ML-r2SCAN with HSE06 band edges gives Se on N's site in Hf2ON2 in I4/mmm (in the growth that favours it most) (remark: further charges may be stable) a formation energy (EF = Eg/2) of 2.7 eV.